Compound, Symmetry, System, Method, Result
(011)-oriented Hg14CdTe15 surface, Pm, -, ML-r2SCAN+rVV10, WF 4.96 eV
TlInS2(10-14)/WSe2(0001) heterojunction, -, -, ML-r2SCAN+rVV10 with HSE06 band edges, valence-band offset (TlInS2 minus WSe2) 0.07 eV
(100)-oriented Ca2Cr3Ge4 surface, P2_1/c, -, ML-r2SCAN, WF 3.94 eV
Ti5SbO12, C2/m, (10-1) surface, ML-r2SCAN, WF 5.40 eV